Within ML-DD-RSH-CAM, S vacancy in SrBiCuS3 [Pnma] (remark: further charges may be stable) is found to have a (−1/0) level relative to the valence band maximum of 1.83 eV.
S_{Hf} in Na3Y2HfV2S10 [P-1] was studied in ML-DD-RSH-CAM (remark: further charges may be stable), where its (−1/0) level relative to the valence band maximum equals 1.48 eV.
Sn vacancy in Li6Sn2O7 [C2/c] was studied in ML-r2SCAN with HSE06 band edges (remark: further charges may be stable), where its (−1/0) level relative to the valence band maximum equals 2.00 eV.
Within ML-DD-RSH-CAM, Na on Ba's site in BaGe(PO4)2 [C2/m] (remark: further charges may be stable) is found to have a (−1/0) level relative to the valence band maximum of 2.31 eV.